# Properties predicted by machine learning for known or invented materials (not calculations)

With an ML model of a calculation of effective masses (r2SCAN on HSE06's structure, without spin-orbit coupling), we obtain for orthorhombic Ag2ErSe4Tb [Cmm2] an average effective mass of holes of 0.48 mₑ. With ML-r2SCAN+rVV10, we obtain for C10H10O5Pb [P1] a hole effective mass of 4.6 mₑ. With ML-r2SCAN, we obtain for orthorhombic B6ClNa3O10 [P212121] a hole effective mass of 19.8 mₑ. Calculations on monoclinic C13H12N4O4 [P21] with ML-r2SCAN+rVV10 yield a hole effective mass of 9.2 mₑ. With ML-r2SCAN+rVV10, we obtain for Ge6H16Li2Br4N2 [P1] a hole effective mass of 2.42 mₑ. With ML-r2SCAN+rVV10, averaged at 300 K, we obtain for triclinic C26H30Cu2N4O10 [P-1] an average effective mass of holes of 14.7 mₑ. Calculations on monoclinic C13H22SSi2 [Pm] with ML-r2SCAN+rVV10 yield a hole effective mass of 7.2 mₑ. Calculations on triclinic GaSiH9C3S2 [P-1] with ML-r2SCAN+rVV10 yield a hole effective mass of 4.6 mₑ.